Estimates from a network trained on simulations for real and hypothetical materials

When Al (110)/SnO2 (100) is calculated with ML-r2SCAN+rVV10 with HSE06 band edges (remark: this method failed a lab check), the n-SBH is -0.6 eV.
When IrO2 (101)/TiPtSn (110) is calculated with ML-r2SCAN+rVV10 with HSE06 band edges (remark: this method failed a lab check), the n-SBH is 0.9 eV.
We ran ML-r2SCAN+rVV10 with HSE06 band edges on TiN (100)/cubic CdSe (110) (remark: this method failed a lab check) and found that its n-SBH is -0.2 eV.
We ran ML-r2SCAN+rVV10 with HSE06 band edges on Fm-3m Pd(111) on I-42m Cu2ZnSiTe4(103), fit 3 (remark: this method failed a lab check) and found that its n-SBH is 0.6 eV.
We ran ML-r2SCAN+rVV10 with HSE06 band edges on Dy (0001)/trigonal La2O3 (01-11) (remark: this method failed a lab check; 4f levels left out) and found that its n-SBH is 0.9 eV.
We ran ML-r2SCAN+rVV10 with HSE06 band edges on MoN (11-20)/HgCdO2 (010) (remark: this method failed a lab check) and found that its n-SBH is -0.1 eV.
When LaPb3 (100)/cubic HfO2 (111) is calculated with ML-r2SCAN+rVV10 with HSE06 band edges (remark: this method failed a lab check), the n-SBH is 1.0 eV.
We ran ML-r2SCAN+rVV10 with HSE06 band edges on LaPt2 (111)/hexagonal GaN (11-20) (remark: this method failed a lab check) and found that its n-SBH is 1.3 eV.
When Rh (111)/RbNdSe2 (10-14) is calculated with ML-r2SCAN+rVV10 with HSE06 band edges (remark: this method failed a lab check; 4f levels left out), the n-SBH is 0.8 eV.
When Au (111)/CuGaO2 (01-12) is calculated with ML-r2SCAN+rVV10 with HSE06 band edges (remark: this method failed a lab check), the n-SBH is 1.2 eV.
When P63/mmc Ti(0001) on R-3m CuGaO2(01-12) is calculated with ML-r2SCAN+rVV10 with HSE06 band edges (remark: this method failed a lab check), the n-SBH is 0.7 eV.
We ran ML-r2SCAN+rVV10 with HSE06 band edges on YbHg (110)/BP (110), fit 2 (remark: this method failed a lab check) and found that its n-SBH is 1.3 eV.